A fitted model's guesses for materials that may not exist (not simulated directly)

We ran ML-r2SCAN on tetragonal LuY3Zn2 in P4/mmm and found that its D(E_F) is 0.92 per eV per atom.

When orthorhombic CoMnP2 in Pmn21 is calculated with ML-r2SCAN, the D(E_F) is 0.350 per eV per atom.

We ran ML-r2SCAN on rhombohedral AuBa3Pd8 in R3m and found that its D(E_F) is 0.570 per eV per atom.

We ran ML-r2SCAN on orthorhombic Ag10Ce2F21HfS2 in Ibam and found that its D(E_F) is 0.382 per eV per atom.

We ran ML-r2SCAN on Ag3Mn2Al in Cmmm and found that its D(E_F) is 0.340 per eV per atom.

We ran ML-r2SCAN on tetragonal Al4NiZr in I-4m2 and found that its D(E_F) is 0.299 per eV per atom.

When tetragonal BiIn2La in P4/mmm is calculated with ML-r2SCAN, the D(E_F) is 0.480 per eV per atom.

We ran ML-r2SCAN on hexagonal Cu3S2Sc in P63/mmc and found that its D(E_F) is 0.184 per eV per atom.

When rhombohedral Fe4Ge2TiV in R-3m is calculated with ML-r2SCAN, the D(E_F) is 0.366 per eV per atom.

We ran ML-r2SCAN on tetragonal La14N17YZr3 in P-421m and found that its D(E_F) is 0.238 per eV per atom.

When orthorhombic Cr5Sc in Cmmm is calculated with ML-r2SCAN+rVV10, the D(E_F) is 0.375 per eV per atom.

When tetragonal As4CuSr2 in P-4m2 is calculated with ML-r2SCAN+rVV10, the D(E_F) is 0.454 per eV per atom.

We ran ML-r2SCAN on tetragonal B2Fe4IrMn in P42/n and found that its D(E_F) is 0.555 per eV per atom.

We ran ML-r2SCAN+rVV10 on hexagonal Ca9S40Sc8Sr6Y12 in P6/mmm and found that its D(E_F) is 0.174 per eV per atom.

We ran ML-r2SCAN on orthorhombic Mg4Ti3Zn4 in Immm and found that its D(E_F) is 0.437 per eV per atom.

When cubic AuBiSiTa in F-43m is calculated with ML-r2SCAN, the D(E_F) is 0.534 per eV per atom.

When tetragonal B2IrLaRu in I-4m2 is calculated with ML-r2SCAN, the D(E_F) is 0.209 per eV per atom.

We ran ML-r2SCAN on rhombohedral SeTeY2 in R3m and found that its D(E_F) is 0.094 per eV per atom.

We ran ML-r2SCAN on hexagonal PdSi3Sr2 in P6/mmm and found that its D(E_F) is 0.320 per eV per atom.

When HfTi3C2Se2 in P3m1 is calculated with ML-r2SCAN, the D(E_F) is 0.209 per eV per atom.

We ran ML-r2SCAN on orthorhombic Ga2Ni3Ru3 in Pmmm and found that its D(E_F) is 0.687 per eV per atom.

We ran ML-r2SCAN on hexagonal C3Nb3ZnZr in P63/mmc and found that its D(E_F) is 0.352 per eV per atom.

We ran ML-r2SCAN on orthorhombic Ba2CrIr3Sn4 in Cmme and found that its D(E_F) is 0.573 per eV per atom.

We ran ML-r2SCAN on Au13Ga2 in P-1 and found that its D(E_F) is 0.279 per eV per atom.